Estimates for ideal, clean interfaces

ZnO(101̄0)/Al₃Sc(111) interface by ML-estimated r2SCAN+rVV10 (remark: this method failed a lab check: a work of adhesion's change between two substrates) → interfacial work of separation 1.97 J m⁻²
rhombohedral Ti₅Al₂C₃(0001)/tetragonal Hf₂Si(101) stack by ML-estimated r2SCAN+rVV10 → interfacial work of separation 3.69 J m⁻²
tetragonal ZrSiSe(001)/tetragonal PrOCl(001) stack by ML-estimated r2SCAN+rVV10 (remark: this method failed a lab check: work of separation) → interfacial work of separation 0.25 J m⁻²
Ti(0001) on GaPO4(01−12) (berlinite structure) by ML-estimated r2SCAN+rVV10 (remark: this method failed a lab check: a work of adhesion's change between two substrates) → interfacial work of separation 2.73 J m⁻²
cubic ErAuSn(110)/monoclinic HgCdO₂(100) stack by ML-estimated r2SCAN+rVV10 → interfacial work of separation 2.47 J m⁻²
hexagonal Co(101̄1)/MgCu2-type YNi₂(100) stack by ML-estimated r2SCAN+rVV10 → interfacial work of separation 3.46 J m⁻²
L12 ThRh₃(111)/hexagonal PdTe(101̄0) stack by ML-estimated r2SCAN+rVV10 → interfacial work of separation 2.48 J m⁻²
tetragonal BaTiO₃(100)/anti-K2NiF4-type Ca₄P₂O(001) stack by ML-estimated r2SCAN+rVV10 → interfacial work of separation 1.61 J m⁻²
trigonal Li₂CeP₂(0001)/orthorhombic KAuO₂(001) stack by ML-estimated r2SCAN+rVV10 → interfacial work of separation 0.21 J m⁻²
C2/m Ni3Sn4(001) on I4/mcm Ta2B(001) by ML-estimated r2SCAN+rVV10 → interfacial work of separation 3.78 J m⁻²
hexagonal CuS(0001)/trigonal Ag₂BaS₂(0001) stack by ML-estimated r2SCAN+rVV10 (remark: this method failed a lab check: work of separation) → interfacial work of separation 0.86 J m⁻²
hexagonal YSi₂(101̄0)/tetragonal ScPO₄(110) stack by ML-estimated r2SCAN+rVV10 (remark: this method failed a lab check: work of separation) → interfacial work of separation 0.34 J m⁻²
P4/mbm Hf3Si2(100) on C2/m NbSb2(001) by ML-estimated r2SCAN+rVV10 → interfacial work of separation 3 J m⁻²
I4/mcm Zr2Ni(211) on Pm-3m Po(100) by ML-estimated r2SCAN+rVV10 → interfacial work of separation 2.65 J m⁻²
cubic LaSe(100)/hexagonal AuSn(101̄1) stack by ML-estimated r2SCAN+rVV10 → interfacial work of separation 1.68 J m⁻²
fcc Cu(111)/cubic ZrRh₃(111) stack by ML-estimated r2SCAN+rVV10 → interfacial work of separation 3.76 J m⁻²
Pm-3m CoAl(110) on I41/amd Mg2NF(001) by ML-estimated r2SCAN+rVV10 (remark: this method failed a lab check: work of separation) → interfacial work of separation 1.37 J m⁻²
cubic TbHg(111)/cubic Si(100) stack by ML-estimated r2SCAN+rVV10 (remark: this method failed a lab check: work of separation) → interfacial work of separation 2.74 J m⁻²
CrSi2-type NbGe₂(101̄1)/trigonal SiO₂(101̄0) stack by ML-estimated r2SCAN+rVV10 (remark: this method failed a lab check: work of separation) → interfacial work of separation 2.01 J m⁻²
hexagonal LiPd(0001)/orthorhombic Y₃TaO₇(110) stack by ML-estimated r2SCAN+rVV10 (remark: this method failed a lab check: work of separation) → interfacial work of separation 1.43 J m⁻²
hexagonal TaSi₂(101̄0)/cubic LuPd(100) stack by ML-estimated r2SCAN+rVV10 → interfacial work of separation 3.38 J m⁻²
L12 Ni₃Si(100)/tetragonal CuAl₂(101) stack by ML-estimated r2SCAN+rVV10 → interfacial work of separation 4.34 J m⁻²
hexagonal C(0001)/cubic CdSe(111)A stack by ML-estimated r2SCAN+rVV10 (remark: this method failed a lab check: work of separation) → interfacial work of separation 0.21 J m⁻²
B1 TbTe(100)/C11b TaNi₂(112) stack by ML-estimated r2SCAN+rVV10 → interfacial work of separation 2.47 J m⁻²